Estimates for ideal, clean interfaces

rock-salt InTe(100)/B2 TbMg(100) was studied in ML-r2SCAN+rVV10, where its work of separation equals 2.21 J/m². Within ML-r2SCAN+rVV10, α-Al(111)/tetragonal TiH2(101) is found to have a work of separation of 1.75 J/m². hexagonal YCu5(10-10)/marcasite-type OsSb2(010) was studied in ML-r2SCAN+rVV10 (remark: this method failed a lab check: work of separation), where its work of separation equals 2.06 J/m². tetragonal MnIr(110)/orthorhombic CsPbBr3(010) was studied in ML-r2SCAN+rVV10 (remark: this method failed a lab check: work of separation), where its work of separation equals 1.22 J/m². Within ML-r2SCAN+rVV10, orthorhombic NiGe(001)/tetragonal Nb5Te4(100) is found to have a work of separation of 0.65 J/m². Within ML-r2SCAN+rVV10, Pm-3m NdHg(111) on Pnma IrSi(010) is found to have a work of separation of 3.03 J/m². Within ML-r2SCAN+rVV10, P-3m1 TiSe2(0001) on P63/mmc CuS(0001) is found to have a work of separation of 0.73 J/m². Within ML-r2SCAN+rVV10, cubic Fe(111)/tetragonal Pd4S(110) is found to have a work of separation of 3.56 J/m². monoclinic Co2Al9(001)/PbFCl-type BaHCl(001) was studied in ML-r2SCAN+rVV10 (remark: this method failed a lab check: work of separation), where its work of separation equals 0.48 J/m². Within ML-r2SCAN+rVV10, TiN(001) on TiSi(001) (FeB structure) (remark: this method has passed no lab check, and failed one on pairs that react) is found to have a work of separation of 2.14 J/m². Within ML-r2SCAN+rVV10, cubic Laves phase ScNi2(100)/fcc Co(100) is found to have a work of separation of 4.39 J/m². cubic Ca(110)/λ-NdBO3(011) was studied in ML-r2SCAN+rVV10 (remark: this method failed a lab check: work of separation), where its work of separation equals 1.43 J/m².